Surrogate-model predictions

## 4H-SiC, Zn_C-C_i pair
ML-predicted HSE06 results
remark: shallow levels aren't counted
(+3/+2) level measured from the valence band maximum: 0.19 eV

## hexagonal La2O3 [P-3m1], nearest-neighbour pair of one Si atom in place of a host La atom and the N_O substitutional defect
surrogate HSE06 results
remark: shallow levels aren't counted
+5/+4 level relative to the VBM: 1.72 eV

## beta-Si3N4 [P63/m], sulfur substituting for nitrogen paired with substitutional selenium on the nitrogen sublattice
surrogate HSE06 results
remark: shallow levels aren't counted
+2/0 level, VBM-referenced: 3.81 eV

## monoclinic HfO2 [P21/c], substitutional S on the O site and a single Li atom replacing Hf side by side
estimated HSE06 results
remark: shallow levels aren't counted
ε(+3/+1) − E_V: 1.88 eV

## rock-salt MgO, Be on the Mg site next to Cl at an O site
ML-estimated HSE06 results
remark: shallow levels aren't counted
(0/-1) level measured from the valence band maximum: 6.34 eV

## wurtzite GaN [P63mc], germanium replacing a gallium atom next to a tantalum atom occupying a gallium site
ML-HSE06 results
remark: shallow levels aren't counted
(+3/+2) level measured from the valence band maximum: 2.04 eV

## β-Ga2O3 [C2/m], complex of a single Cl interstitial and Zn substituting for Ga at nearest-neighbour separation
ML-HSE06 results
remark: shallow levels aren't counted
ε(+1/0) referenced to the valence band edge: 0.65 eV

## monoclinic ZrO2 [P21/c], one W atom in place of a host Zr atom directly beside N at a site normally held by O
ML-predicted HSE06 results
remark: shallow levels aren't counted
transition level above valence band (+4/+1): 1.24 eV

## zinc-blende Si$_{0.5}$Ge$_{0.5}$, vanadium substitutional on Si complexed with a missing Si atom, alloy in an ordered configuration
estimated HSE06 results
remark: shallow levels aren't counted
(0/−) acceptor level above the valence band: 0.38 eV

## alpha-Al2O3 [R-3c], interstitial H atom directly beside one Be atom in place of a host Al atom
ML-estimated HSE06 results
remark: shallow levels aren't counted
transition level above valence band (0/-2): 6.25 eV

## α-quartz GeO2 [P3121], Ba_Ge-Ga_Ge pair
surrogate HSE06 results
remark: shallow levels aren't counted
transition level above valence band (-1/-2): 3.18 eV

## HfSiO4 [I41/amd], substitutional rhenium on the silicon sublattice paired with a Ti_Hf substitution
ML-estimated HSE06 results
remark: shallow levels aren't counted
E(+2/+1) − E_VBM: 2.68 eV

## HfZrO4 [Pc], substitutional Ti on the Hf site directly beside Ca at a site normally held by Zr, an ordered alloy
surrogate HSE06 results
remark: shallow levels aren't counted
position of the 0/-2 level above the VBM: 1.25 eV

## h-BN [P63/mmc], substitutional Cu on the B site immediately neighbouring Mg occupying one B site
surrogate HSE06 results
remark: shallow levels aren't counted
thermodynamic -2/-3 level above the valence band: 4.41 eV

## α-quartz SiO2 [P3221], nearest-neighbor pair of Na replacing a Si atom and Ge replacing a Si atom
ML-predicted HSE06 results
remark: shallow levels aren't counted
-2/-3 level, VBM-referenced: 4.03 eV

## rhombohedral perovskite LaAlO3, K_La-Ni_Al pair
estimated HSE06 results
remark: shallow levels aren't counted
-2/-3 charge-state transition energy above the VBM: 1.96 eV